1. Ba12CoPd2Rh (C2/m, no. 12): ML-r2SCAN mean linear CTE at 300 K 17.1 10⁻⁶/K
2. Tl6AtBr5(021) slab (Cmc21, no. 36): ML-r2SCAN+rVV10 IP 5.55 eV
3. VO(NbO4) (P4/n, no. 85), native vanadium interstitial, at the allowed chemical potentials that minimize its formation energy: ML-r2SCAN+rVV10 with HSE06 band edges (remark: further charges may be stable) energy of defect formation with the Fermi level at the gap centre -0.62 eV
4. SrSb2 (Pc), N on Sb's site, in the growth that favours it most: ML-r2SCAN+rVV10 with HSE06 band edges (remark: further charges may be stable) energy of defect formation with the Fermi level at the gap centre 2.49 eV